Estimated by a model fitted to DFT

estimated r²SCAN+rVV10 gives orthorhombic GeS(100) with a fluorite-type DyH2(111) overlayer (remark: this method failed a lab check: work of separation) a work of separation of 0.98 J/m².
estimated r²SCAN+rVV10 gives antifluorite Na2Te(111) with a hexagonal TaB2(10-11) overlayer (remark: this method failed a lab check: work of separation) a work of separation of 0.67 J/m².
estimated r²SCAN+rVV10 predicts that tetragonal Ti5Te4(110) with a hexagonal Hf3Al3C5(0001) overlayer has a work of separation of 1.26 J/m².
estimated r²SCAN+rVV10 gives orthorhombic SnS(100) with a body-centered tetragonal In(110) overlayer (remark: this method failed a lab check: work of separation) a work of separation of 0.45 J/m².
estimated r²SCAN+rVV10 predicts that tetragonal BaSrTi2O6(100) [perovskite (110)] with a cubic ZnAl2O4(110) overlayer has a work of separation of 2.84 J/m².
estimated r²SCAN+rVV10 predicts that hexagonal WC(10-10) with a fcc Co(100) overlayer has a work of separation of 4.97 J/m².
estimated r²SCAN+rVV10 predicts that monoclinic CuAl(001) with a trigonal Ag2F(01-11) overlayer has a work of separation of 2.22 J/m².
estimated r²SCAN+rVV10 predicts that tetragonal ZrAl3(001) with a cubic TiIr3(100) overlayer has a work of separation of 6.91 J/m².
estimated r²SCAN+rVV10 predicts that P63/mmc Mg(10-11) on P63/mmc BaNiO3(10-10) (remark: this method failed a lab check: work of separation) has a work of separation of 2.47 J/m².
estimated r²SCAN+rVV10 predicts that tetragonal La2O2Te(101) with a tetragonal Nb4N5(100) overlayer (remark: this method failed a lab check: work of separation) has a work of separation of 1.53 J/m².
estimated r²SCAN+rVV10 gives trigonal Te(10-10) with a rhombohedral CuGaO2(01-12) overlayer a work of separation of 0.5 J/m².
estimated r²SCAN+rVV10 gives SiO2(110) (I-42d) with a hexagonal AlN(10-10) overlayer a work of separation of 2.81 J/m².
estimated r²SCAN+rVV10 gives P63/mmc Ti3Al(20-21) on Cmcm ScGe(111) a work of separation of 3.17 J/m².
estimated r²SCAN+rVV10 gives P4/mmm FePd(101) on Pnma ZrGe(010) a work of separation of 2.99 J/m².
estimated r²SCAN+rVV10 gives rhombohedral RbHoSe2(10-14) with a fcc Cu(110) overlayer (remark: this method failed a lab check: work of separation) a work of separation of 1.07 J/m².
estimated r²SCAN+rVV10 gives orthorhombic ZnSb(001) with a cubic AuZn(100) overlayer (remark: this method failed a lab check: work of separation) a work of separation of 1.27 J/m².